Surrogate-model predictions

{"formula": "Ag(111) in contact with CaTiO3(100)", "xc": "surrogate r2SCAN+rVV10", "remark": "this method failed a lab check: a work of adhesion's change between two substrates", "work of interfacial separation per unit area [J m⁻²]": 0.7}
{"formula": "ThRh3(110) [Pm-3m]/V3S(110) [I-42m] stack", "xc": "surrogate r2SCAN+rVV10", "interface separation energy [J m⁻²]": 4.07}
{"formula": "V3Sb(110) [Pm-3n]/NbGa3(112) [I4/mmm] stack", "xc": "surrogate r2SCAN+rVV10", "interface separation energy [J m⁻²]": 4.2}
{"formula": "Co2MnSi(211) [Fm-3m]/Nb5Si3(100) [I4/mcm] stack", "xc": "surrogate r2SCAN+rVV10", "interface separation energy [J m⁻²]": 3.98}
{"formula": "PtSn2(110) [Fm-3m]/PdSb2(110) [Pa-3] stack", "xc": "surrogate r2SCAN+rVV10", "interface separation energy [J m⁻²]": 1.63}
{"formula": "CaZnF4(001) [I41/a]/TaON(100) [P21/c] stack", "xc": "surrogate r2SCAN+rVV10", "interface separation energy [J m⁻²]": 2.26}
{"formula": "TiB2(10-12) [P6/mmm]/ZnCr2O4(100) [Fd-3m] stack", "xc": "surrogate r2SCAN+rVV10", "remark": "this method failed a lab check: work of separation", "interface separation energy [J m⁻²]": 4}
{"formula": "Fm-3m Ni(100) on I-42m Cu2CdGeSe4(001)", "xc": "surrogate r2SCAN+rVV10", "remark": "this method failed a lab check: work of separation", "interface separation energy [J m⁻²]": 2.32}